tetragonal Ga4Zn (space group I4/mmm) by ML-r²SCAN → absorption of a small sphere in water (400 to 700 nm) 3.39 μm²/μm³
orthorhombic Ca3Rh2Zn2 (space group Immm) by ML-r²SCAN → absorption of a small sphere in water (400 to 700 nm) 22.8 μm²/μm³
VGaFe4PdPt (space group F-43m) by ML-r²SCAN → absorption of a small sphere in water (400 to 700 nm) 13.2 μm²/μm³
Hf2AuC (space group Cmcm) by ML-r²SCAN → absorption of a small sphere in water (400 to 700 nm) 16.4 μm²/μm³
tetragonal CaGe6Rh4 (space group I-42m) by ML-r²SCAN → absorption of a small sphere in water (400 to 700 nm) 9.3 μm²/μm³
Zr3Co2GaAl3 (space group P-62m) by ML-r²SCAN → absorption of a small sphere in water (400 to 700 nm) 11.4 μm²/μm³
Ga2Cu4Au3 (space group C2/m) by ML-r²SCAN → absorption of a small sphere in water (400 to 700 nm) 20.8 μm²/μm³
trigonal Ag4La5Mg2Sr5 (space group P3m1) by ML-r²SCAN → absorption of a small sphere in water (400 to 700 nm) 35.5 μm²/μm³
orthorhombic Ge3InPtZn (space group Cmcm) by ML-r²SCAN+rVV10 → absorption of a small sphere in water (400 to 700 nm) 10.0 μm²/μm³
cubic Cu2Pd2Re4Si9 (space group F-43m) by ML-r²SCAN → absorption of a small sphere in water (400 to 700 nm) 10.1 μm²/μm³
tetragonal AgPt4Zn3 (space group I4/mmm) by ML-r²SCAN → absorption of a small sphere in water (400 to 700 nm) 19.1 μm²/μm³
Ti2Pd2Si (space group Fmmm) by ML-r²SCAN → absorption of a small sphere in water (400 to 700 nm) 14.5 μm²/μm³
rhombohedral B6Rh2Y5 (space group R-3m) by ML-r²SCAN → absorption of a small sphere in water (400 to 700 nm) 13.6 μm²/μm³
orthorhombic AuPt3Sb2 (space group Cmcm) by ML-r²SCAN → absorption of a small sphere in water (400 to 700 nm) 18.8 μm²/μm³
orthorhombic Cd2InPd2Pt (space group Pmc21) by ML-r²SCAN → absorption of a small sphere in water (400 to 700 nm) 27.6 μm²/μm³
orthorhombic MgNi5Zn4 (space group Cmm2) by ML-r²SCAN → absorption of a small sphere in water (400 to 700 nm) 23.6 μm²/μm³
tetragonal AgLa2Sn4Zn3 (space group P-4m2) by ML-r²SCAN → absorption of a small sphere in water (400 to 700 nm) 12.3 μm²/μm³
monoclinic Pd2Ta5 (space group C2/m) by ML-r²SCAN → absorption of a small sphere in water (400 to 700 nm) 13.3 μm²/μm³
cubic GaPd2Tb (space group Fm-3m) by ML-r²SCAN → absorption of a small sphere in water (400 to 700 nm) 29.4 μm²/μm³
monoclinic CuHf2Ir (space group P21/m) by ML-r²SCAN → absorption of a small sphere in water (400 to 700 nm) 15.7 μm²/μm³
Hf12Sc2BiC12S (space group P4mm) by ML-r²SCAN → absorption of a small sphere in water (400 to 700 nm) 13.5 μm²/μm³
monoclinic AgCu2La2 (space group C2/c) by ML-r²SCAN → absorption of a small sphere in water (400 to 700 nm) 25.5 μm²/μm³
orthorhombic In3Pt2TiY2 (space group Amm2) by ML-r²SCAN → absorption of a small sphere in water (400 to 700 nm) 15.5 μm²/μm³
orthorhombic GaNi2Pd3 (space group Fmmm) by ML-r²SCAN → absorption of a small sphere in water (400 to 700 nm) 17.5 μm²/μm³
monoclinic GePt2Sc2 (space group C2/c) by ML-r²SCAN → absorption of a small sphere in water (400 to 700 nm) 16.0 μm²/μm³
La2CoGaC (space group P4/mmm) by ML-r²SCAN → absorption of a small sphere in water (400 to 700 nm) 21.7 μm²/μm³
monoclinic Ba2CuPb (space group P21/m) by ML-r²SCAN → absorption of a small sphere in water (400 to 700 nm) 20.5 μm²/μm³
SrIrIn6 (space group P4/mmm) by ML-r²SCAN → absorption of a small sphere in water (400 to 700 nm) 14.5 μm²/μm³
RhPdAl2 (space group P4/mmm) by ML-r²SCAN → absorption of a small sphere in water (400 to 700 nm) 27.6 μm²/μm³
Au4Te2SeS (space group I-42m) by ML-r²SCAN → absorption of a small sphere in water (400 to 700 nm) 23.7 μm²/μm³
monoclinic Cr2Ga4Zr3 (space group C2/m) by ML-r²SCAN → absorption of a small sphere in water (400 to 700 nm) 13.0 μm²/μm³
MgCrGa3Cu2Pd3 (space group P4/nbm) by ML-r²SCAN → absorption of a small sphere in water (400 to 700 nm) 19.1 μm²/μm³